Surrogate-model predictions

Compound & Space group & System & Functional & Remark & Result \\
\hline
SiC & P63mc & As migration by the interstitial mechanism, 4H, charge +3 & ML-predicted HSE06 & - & migration barrier 2.49 eV \\
bixbyite In2O3 & Ia-3 & As on In's site next to Mg on In's site & ML-predicted HSE06 & - & Fermi-level-dependent binding energy at the host's own trapped hole's level 0.06 eV \\
Si & Fd-3m & vanadium migration by the interstitial mechanism, diamond-cubic, charge +3 & estimated r²SCAN & - & migration barrier 1.35 eV \\
cubic diamond (carbon) & - & vanadium in an interstitial position adjacent to substitutional B & ML-estimated HSE06 & - & binding energy of the complex (n-type limit, E$_F$ = E$_c$, positive = bound) -0.1 eV \\
bulk hexagonal BN & - & nearest-neighbour pair of the B monovacancy and Li at an interstitial site & estimated HSE06 & shallow levels aren't counted & depth of the 0/-1 level below the CBM 4.1 eV \\
wurtzite GaN & P63mc & F on N's site next to Y on Ga's site & surrogate HSE06 & shallow levels aren't counted & transition level above valence band (+2/0) 2.54 eV \\
ZrO2 & P42/nmc & interstitial As atom in charge state +1, tetragonal & ML-r2SCAN & - & activation energy for migration 1.41 eV \\
Ga2O3 & C2/m & P on O moving with a neighbouring V_O with charge +1, β-phase & surrogate HSE06 & - & diffusion barrier 2.42 eV \\
HfSiO4 & I41/amd & extra, interstitial Ni atom beside a missing Si atom & ML-HSE06 & shallow levels aren't counted & transition level for -1/-2 relative to the VBM 2.94 eV \\
wurtzite AlN & P63mc & nearest-neighbor pair of a Co_i interstitial and an Al_N substitution & ML-estimated HSE06 & - & charge-conserving binding energy for Al_N(+4) + Co_i(+1) → Al_N–Co_i(+5) -0.89 eV \\
bulk 2H-MoS2 & - & As at a site normally held by Mo paired with O substituting for S at nearest-neighbour distance & ML-HSE06 & - & binding energy of the pair in charge state 0 0.16 eV \\
monoclinic HfO2 & - & Sn_Hf-Mn_i pair & surrogate HSE06 & - & binding energy of the +3 complex 0.34 eV \\